# Predictions of a model fitted to DFT for known or invented materials (not first-principles results)

crystal; space group; method; remark; minimum lattice thermal conductivity [W/(m K)]
TiIrSb4 (titanium iridium antimonide); Cm, monoclinic; ML-r2SCAN meta-GGA; probably metallic, and in good metals electrons carry most of the heat; 0.65